Surrogate-model predictions

According to estimated HSE06, B on Si's site next to Pd on Si's site in silicon has a binding energy for B_Si(-1) + Pd_Si(0) → B_Si–Pd_Si(-1) of 0.1 eV.
According to surrogate HSE06, a F interstitial beside Ta at a Ga site in β-Ga2O3 (C2/m) has a binding energy for Ta_Ga(+2) + F_i(-1) → Ta_Ga–F_i(+1) of 1.23 eV.
According to ML-predicted r2SCAN, vacancy-mediated Hf_Be (V_Be partner) carrying total charge 0 in wurtzite BeO has a migration barrier of 2.51 eV.
According to ML-predicted DFT-HSE06, interstitial vanadium diffusion in tetragonal SnO (tin monoxide) (P4/nmm) (tetragonal, net charge 0) has a migration barrier of 0.91 eV.
According to surrogate HSE06, Si on C's site next to interstitial Li in 4H-SiC (P63mc) has an equilibrium binding energy at mid-gap of 0.36 eV.
At the estimated HSE06 level, Ga replacing a Si atom next to a K atom at an interstitial site in SiGe, ordered as zinc blende (the real alloy is random) shows an energy released by the reaction Ga_Si(-1) + K_i(+1) → Ga_Si–K_i(0) of 0.45 eV.
According to estimated HSE06, a nearest-neighbor pair of Ta substituting for Hf and Ta in place of one Hf atom in HfZrO4 (Pc) (an ordered alloy) has a fixed-charge binding energy (q = +1) of 0.16 eV.
At the ML-predicted HSE06 level, a nearest-neighbor pair of a H interstitial and P at a Zn site in InGaZnO4 (P2/m) (an ordered alloy) shows a binding energy (positive if they attract) (Fermi level at the valence band's top) of -0.69 eV.
According to ML-predicted HSE06, interstitial Li beside La replacing a Ge atom in rutile GeO2 (remark: shallow levels aren't counted) has a transition level above valence band (+1/0) of 0.59 eV.
According to ML-estimated HSE06, Si on Hf's site next to interstitial F in HfO2 (Pca21) has a binding energy (positive if they attract) (Si_Hf(0) + F_i(0) → Si_Hf–F_i(0)) of 0.88 eV.
At the surrogate HSE06 level, one Sn atom in place of a host Zn atom with a single Y atom replacing Zn as its nearest neighbour in wurtzite ZnO shows a binding energy with pair and constituents neutral of -0.03 eV.
According to ML-HSE06, the nearest-neighbour configuration of the N_P substitutional defect and a single P vacancy in zinc-blende InP has a binding energy of the complex formed via N_P(0) + v_P(+1) → N_P–v_P(+1) of 0.14 eV.